# Surrogate-model predictions for real and hypothetical materials

Calculations on the (101) surface plane of ordered Mg0.75Cd0.25Se in I-42m, tetragonal with ML-r2SCAN yield a surface energy of 0.61 J/m2.

With ML-r²SCAN+rVV10, we obtain for the (112) surface plane of Pd3NiGa2Sb4 in P-4m2, tetragonal a surface energy of 0.79 J/m2.

With ML-r2SCAN, we obtain for the (001) surface of BaCaCo2Si2 in Pmma a surface energy of 0.38 J/m2.

With ML-r2SCAN, we obtain for the (10-1) surface plane of Zr6As5 in C2/m, monoclinic a surface energy of 0.95 J/m2.

Calculations on the (121) surface plane of Ag6HgO4 in Pnna, orthorhombic with ML-r2SCAN yield a surface energy of 0.61 J/m2.

With ML-r²SCAN+rVV10, we obtain for the (0001) surface plane of Ti2NiAg2S6 in P-31m, trigonal a surface energy of 0.52 J/m2.

Calculations on the (210) surface plane of ordered Ga0.125Al0.875Sb in F-43m, cubic with ML-r²SCAN+rVV10 yield a surface energy of 0.92 J/m2.

Calculations on the (101) surface plane of CuSiAsSe in Pmn2_1, orthorhombic with ML-r2SCAN yield a surface energy of 0.50 J/m2.